Estimates for ideal, clean interfaces

## trigonal Ti6O(10-10)/trigonal HfTe2(0001)
ML-predicted r2SCAN+rVV10 results
work of interfacial separation: 1.89 J/m2

## tetragonal Ta5Ge3(110)/tetragonal KAgO(110)
ML-predicted r2SCAN+rVV10 results
remark: this method failed a lab check: work of separation
work of interfacial separation: 2.61 J/m2

## cubic BeS(100)/tetragonal In2S3(001)
ML-predicted r2SCAN+rVV10 results
work of interfacial separation: 0.54 J/m2

## tetragonal CuAl2(211)/monoclinic MoO2(100)
ML-predicted r2SCAN+rVV10 results
work of interfacial separation: 1.81 J/m2

## P63/mmc Ti(10-11) on R-3m CdCl2(0001)
ML-predicted r2SCAN+rVV10 results
remark: this method failed a lab check: work of separation
work of interfacial separation: 1.99 J/m2

## hexagonal La(0001)/cubic SnTe(100)
ML-predicted r2SCAN+rVV10 results
remark: this method failed a lab check: work of separation
work of interfacial separation: 1.81 J/m2

## RuAl(110) on YVO4(110) (zircon structure)
ML-predicted r2SCAN+rVV10 results
remark: this method failed a lab check: a work of adhesion's change between two substrates
work of separation (WoS): 1.06 J/m2

## Al(111) on Ta2O5(110) (B-type pentoxide structure)
ML-predicted r2SCAN+rVV10 results
remark: this method failed a lab check: a work of adhesion's change between two substrates
work of separation (WoS): 1.19 J/m2

## cubic TiC(100)/tetragonal NbPd3(101)
ML-predicted r2SCAN+rVV10 results
work of interfacial separation: 3.11 J/m2

## cubic Nb(100)/rhombohedral KLaO2(0001)
ML-predicted r2SCAN+rVV10 results
remark: this method failed a lab check: work of separation
work of interfacial separation: 0.41 J/m2

## tetragonal IrO2(110)/hexagonal VP(10-10)
ML-predicted r2SCAN+rVV10 results
work of interfacial separation: 3.15 J/m2

## orthorhombic YScO3(100)/rhombohedral LaAlO3(11-20)
ML-predicted r2SCAN+rVV10 results
work of interfacial separation: 3.48 J/m2